# Learned estimates of DFT results for known or invented materials (not first-principles results)

We ran ML-r2SCAN on tetragonal MgB$_{2}$O$_{4}$ in I4$_{1}$/acd and found that its formation energy from the elements is -2.7 eV atom⁻¹. When amorphous B$_{16.8}$Al$_{12.6}$Si$_{8.8}$O$_{61.8}$ is calculated with ML-r²SCAN with HSE06's shift (remark: a learned potential made the glass; this method failed a lab check), the estimated Tauc gap energy E$_{T}$ is 7.0 eV. We ran ML-r2SCAN on monoclinic ZrGa$_{3}$SnB$_{3}$O$_{12}$ in P2$_{1}$ and found that its r2SCAN electronic dielectric constant is 3.8. When the interface of InAs with AlP$_{0.25}$Sb$_{0.75}$ on a (001) GaAs substrate is calculated with ML-HSE06 with spin–orbit coupling (remark: this method failed a lab check), the valence band offset ΔE$_{v}$ (positive if lower in the second layer) is -0.1 eV. We ran ML-r²SCAN with HSE06's shift on amorphous Zr$_{15.6}$Nb$_{11}$Bi$_{5.8}$O$_{67.5}$ (remark: a learned potential made the glass; this method failed a lab check) and found that its estimated Tauc gap energy E$_{T}$ is 4.1 eV. When amorphous As14Ge26S33Sb27 is calculated with ML-r²SCAN+D3 (remark: a learned potential made the glass), the ΔE$_{form}$ is -0.1 eV atom⁻¹. When amorphous Al84Ti10Ca6 oxide is calculated with ML-r²SCAN+rVV10 (remark: a learned potential made the glass), the E is 147 GPa. When Nb on S's site in SrS in Fm-3m is calculated with ML-HSE06 (remark: further charges may be stable), the donor level (+/0) above E$_{v}$ is 1.8 eV. When orthorhombic Li$_{6}$Mn$_{2}$CoPt$_{2}$O$_{13}$ in P2$_{1}$2$_{1}$2 is calculated with ML-r²SCAN+U, the electron effective mass is 4 mₑ. When Fe2ZnSnSeS3 in Cm is calculated with ML-r2SCAN, the isotopically pure average lattice thermal conductivity at room temperature (r2SCAN, BTE) is 4 W/mK. We ran ML-r2SCAN on a dilute solid solution of arsenic in hexagonal Zr in P6$_{3}$/mmc and found that its solution enthalpy referenced to the pure solute element is -1.4 eV. When rhombohedral Co$_{2}$Pd$_{4}$Ir in R-3m is calculated with ML-PBEsol, the bulk modulus B$_{0}$ is 222 GPa. We ran ML-r²SCAN+rVV10 on trigonal La$_{2}$GeBrCl in P3m1 and found that its shear modulus μ is 16 GPa. When amorphous AlAsS (atomic ratio Al:As:S = 18:26:56) is calculated with an ML model of a learned potential, the ρ$_{mass}$ is 2.8 g/cm3. When the interface of In$_{0.5625}$Ga$_{0.4375}$As with In$_{0.3125}$Al$_{0.6875}$P on a (001) GaSb substrate is calculated with ML-HSE06 with spin–orbit coupling (remark: this method failed a lab check), the valence band offset ΔE$_{v}$ (positive if lower in the second layer) is 0.4 eV. When amorphous Si$_{15.5}$Al$_{14}$La$_{7.4}$O$_{63.1}$ is calculated with ML-r²SCAN with HSE06's shift (remark: a learned potential made the glass; this method failed a lab check), the estimated Tauc gap energy E$_{T}$ is 6.5 eV. When a film of TiCu on BAs(001) is calculated with ML-r²SCAN with HSE06 band edges (remark: this method failed a lab check), the Schottky barrier height for electrons is 1.0 eV. When the (10-13) face of trigonal Rb$_{2}$WF$_{6}$ in P-3m1 (from the bulk band edges) is calculated with ML-r²SCAN+U, the ionisation energy is 5.2 eV. We ran ML-r²SCAN+rVV10 on the (111) surface of CaO in Cmcm and found that its specific surface energy is 1.0 J/m2. We ran ML-r²SCAN with HSE06 band edges on Li on Sr's site in SrMoO4 in C2/m (remark: further charges may be stable) and found that its acceptor level (0/-) above E$_{v}$ is 1.7 eV. When amorphous Nb79Ti15Y6 oxide is calculated with ML-r²SCAN with HSE06's shift (remark: a learned potential made the glass; this method failed a lab check), the estimated Tauc gap energy E$_{T}$ is 4.2 eV. We ran ML-r²SCAN+rVV10 on triclinic SrAg$_{2}$GeTe$_{3}$Se in P1 and found that its shear modulus μ is 12 GPa. We ran ML-r2SCAN on Ti$_{4}$GaC$_{3}$ MAX phase and found that its bulk resistivity at room temperature is 20 μΩ cm. When rhombohedral Y$_{3}$Ga$_{7}$Pt$_{2}$ in R-3m is calculated with ML-r2SCAN, the plasma frequency ω$_{p}$ is 4.0 eV. We ran ML-r2SCAN on the (131) face of monoclinic Ca$_{6}$AsP$_{2}$N in P2$_{1}$/c and found that its specific surface energy is 0.8 J/m2. We ran ML-r2SCAN on amorphous Fe$_{7}$Co$_{3}$ (remark: a learned potential made the glass; the modulus is about 15% above a fully relaxed glass's) and found that its E is 161 GPa. When Sc4AgN in Cmcm is calculated with ML-r2SCAN, the formation energy from the elements is -0.8 eV atom⁻¹. When amorphous Si$_{20.9}$Ba$_{18.6}$O$_{60.5}$ is calculated with ML-r²SCAN+rVV10 (remark: a learned potential made the glass), the E is 53 GPa. When orthorhombic La$_{4}$Ta$_{6}$Ti$_{3}$CuRe$_{6}$ in Cmm2 is calculated with ML-r2SCAN, the formation energy from the elements is -0.2 eV atom⁻¹. We ran ML-r²SCAN+rVV10 on tetragonal Ca$_{8}$As$_{5}$I in I-4 and found that its formation energy from the elements is -1.5 eV atom⁻¹. When Y3Er2Se6 in C2/m is calculated with ML-r2SCAN, the formation energy from the elements is -2.1 eV atom⁻¹. We ran ML-r²SCAN+rVV10 with HSE06 band edges on cubic Mg$_{2}$Ge(111) on top of cubic HfO$_{2}$(110) and found that its valence band offset ΔE$_{v}$ (positive if lower in the substrate) is 4.2 eV.